Machine-learning estimates, not calculations

[ML-predicted r2SCAN] bixbyite Y2O3, migration of the Ti_Y–V_Y pair, q=-4: migration barrier = 2.46 eV
[ML-predicted r2SCAN] diamond-cubic Ge, interstitial Si (Si_i) diffusion, q=+1: migration barrier = 0.63 eV
[ML-predicted r2SCAN] In2O3 [Ia-3], Mn migration by the interstitial mechanism, bixbyite, charge +4: migration barrier = 1.46 eV
[estimated r2SCAN] orthorhombic NiSi, migration of the N_Si–V_Si pair: migration barrier = 1.68 eV
[ML-predicted r2SCAN] AlAs [F-43m], P migration by the interstitial mechanism, zinc-blende, charge +3: migration barrier = 1.33 eV
[surrogate HSE06] polar orthorhombic HfO2, interstitial Re (Re_i) diffusion, q=+3: migration barrier = 3.12 eV
[ML-estimated r2SCAN] ZnTe [F-43m], Mo migration by the interstitial mechanism, zinc-blende, charge +4: migration barrier = 1.31 eV
[ML-estimated HSE06] zinc-blende ZnSe, interstitial Pd (Pd_i) diffusion, q=+1: migration barrier = 0.24 eV